Estimates for ideal, clean interfaces

When P63/mmc Ti3Al(0001) on R-3 ZnGeO3(0001) is calculated with ML-predicted r²SCAN+rVV10 (remark: this method failed a lab check: work of separation), the ideal work of separation is 2.11 J m-2.
We ran ML-predicted r²SCAN+rVV10 on fcc Al(111) on top of trigonal BaMg$_2$Bi$_2$(0001) (remark: this method failed a lab check: work of separation) and found that its ideal work of separation is 0.85 J m-2.
We ran ML-predicted r²SCAN+rVV10 on B2 HoRh(110) on top of β-KBiS$_2$(10$\bar{1}$4) (remark: this method failed a lab check: work of separation) and found that its ideal work of separation is 1.76 J m-2.
We ran ML-predicted r²SCAN+rVV10 on cubic FeNi$_3$(100) on top of CsCl-type TbZn(100) and found that its ideal work of separation is 4.35 J m-2.
When fcc Cu(111) on top of L10 MnPt(101) is calculated with ML-predicted r²SCAN+rVV10, the ideal work of separation is 3.24 J m-2.
When P6/mmm LaCu2(0001) on P-3m1 Tm2O2S(0001) is calculated with ML-predicted r²SCAN+rVV10 (remark: this method failed a lab check: work of separation), the ideal work of separation is 1.83 J m-2.
We ran ML-predicted r²SCAN+rVV10 on fcc Ac(111) on top of hexagonal ZrB$_2$(10$\bar{1}$1) and found that its ideal work of separation is 2.31 J m-2.
When cubic ZrRu(111) on top of orthorhombic Sr$_2$Si(100) is calculated with ML-predicted r²SCAN+rVV10 (remark: this method failed a lab check: work of separation), the ideal work of separation is 2.38 J m-2.
We ran ML-predicted r²SCAN+rVV10 on fcc Al(100) on top of tetragonal Mo$_2$B(211) and found that its ideal work of separation is 3.87 J m-2.
When hexagonal Ta$_2$GaC(0001) on top of orthorhombic Na$_2$PtO$_2$(011) is calculated with ML-predicted r²SCAN+rVV10 (remark: this method failed a lab check: work of separation), the ideal work of separation is 0.85 J m-2.
We ran ML-predicted r²SCAN+rVV10 on rock-salt HgPo(100) on top of chalcopyrite CuInTe$_2$(001) (remark: this method failed a lab check: work of separation) and found that its ideal work of separation is 0.83 J m-2.
When C15 MgCu$_2$(111) on top of cubic YPt$_3$(111) is calculated with ML-predicted r²SCAN+rVV10, the ideal work of separation is 3.34 J m-2.
We ran ML-predicted r²SCAN+rVV10 on the Ce(111)/CdF$_2$(110) interface (remark: this method failed a lab check: a work of adhesion's change between two substrates) and found that its ideal work of separation is 3 J m-2.
We ran ML-predicted r²SCAN+rVV10 on Nb(110) on MgWO4(−111) (wolframite structure) (remark: this method failed a lab check: a work of adhesion's change between two substrates) and found that its ideal work of separation is 2.12 J m-2.
We ran ML-predicted r²SCAN+rVV10 on CoAl(110) on WO2(111) (tugarinovite structure) (remark: this method has passed no lab check, and failed one on pairs that react) and found that its ideal work of separation is 2.12 J m-2.
We ran ML-predicted r²SCAN+rVV10 on C49 ZrSi$_2$(001) on top of hexagonal PrBr$_3$(10$\bar{1}$1) (remark: this method failed a lab check: work of separation) and found that its ideal work of separation is 0.5 J m-2.
We ran ML-predicted r²SCAN+rVV10 on Fm-3m CoSi2(111) on P63/mmc Ho(10-11) and found that its ideal work of separation is 3.74 J m-2.
When cubic Ir(110) on top of tetragonal ZnGa$_2$Se$_4$(001) is calculated with ML-predicted r²SCAN+rVV10 (remark: this method failed a lab check: work of separation), the ideal work of separation is 2.84 J m-2.
We ran ML-predicted r²SCAN+rVV10 on Sn(100) on CaO(110) (rock salt structure) (remark: this method failed a lab check: a work of adhesion's change between two substrates) and found that its ideal work of separation is 1.13 J m-2.
When δ-Ni$_2$Si(101) on top of fcc Au(111) is calculated with ML-predicted r²SCAN+rVV10, the ideal work of separation is 2.71 J m-2.
We ran ML-predicted r²SCAN+rVV10 on hexagonal NiSb(10$\bar{1}$0) on top of tetragonal BaCu$_2$O$_2$(100) (remark: this method failed a lab check: work of separation) and found that its ideal work of separation is 0.87 J m-2.
When B2 TbMg(111) on top of hexagonal Be(0001) is calculated with ML-predicted r²SCAN+rVV10, the ideal work of separation is 2.28 J m-2.
When hexagonal PtSb(10$\bar{1}$0) on top of monoclinic Nb$_2$Se(100) is calculated with ML-predicted r²SCAN+rVV10, the ideal work of separation is 1.35 J m-2.
We ran ML-predicted r²SCAN+rVV10 on tetragonal PdHg(101) on top of 4H-CdBr$_2$(0001) (remark: this method failed a lab check: work of separation) and found that its ideal work of separation is 0.35 J m-2.
We ran ML-predicted r²SCAN+rVV10 on α-V$_2$C(010) on top of hexagonal Tm(10$\bar{1}$1) and found that its ideal work of separation is 3.89 J m-2.
We ran ML-predicted r²SCAN+rVV10 on tetragonal Fe$_2$B(001) on top of rock-salt TbAs(100) and found that its ideal work of separation is 2.55 J m-2.
We ran ML-predicted r²SCAN+rVV10 on tetragonal AlInAs$_2$(100) [zincblende (110)] on top of cubic Ag$_3$PO$_4$(110) and found that its ideal work of separation is 1.72 J m-2.
We ran ML-predicted r²SCAN+rVV10 on tetragonal MoO$_2$(100) on top of trigonal Ti$_3$O(10$\bar{1}$0) and found that its ideal work of separation is 3.38 J m-2.
We ran ML-predicted r²SCAN+rVV10 on C2/m TiO(201) on Im-3m Mo(110) and found that its ideal work of separation is 3.3 J m-2.
We ran ML-predicted r²SCAN+rVV10 on Pm-3m NbIr3(110) on Pnma LaGaO3(001) (remark: this method failed a lab check: work of separation) and found that its ideal work of separation is 2.46 J m-2.
When tetragonal MoO$_2$(101) on top of B2 TiTc(110) is calculated with ML-predicted r²SCAN+rVV10, the ideal work of separation is 3.66 J m-2.
When P4/mmm FePt(100) on P63/mcm Ti5Si3(0001) is calculated with ML-predicted r²SCAN+rVV10, the ideal work of separation is 4.48 J m-2.